Neural-network predictions for materials that may not exist

1. Cu3NbSe4 in P-43m: ML-r²SCAN+rVV10 mean linear thermal expansion at 300 K 13.0 ppm/K
2. non-crystalline Al₂O₃-HfO₂-SrO (molar ratio 28.2:41:30.8): ML-r²SCAN+rVV10 (remark: a learned potential made the glass) density 5.61 g/cm³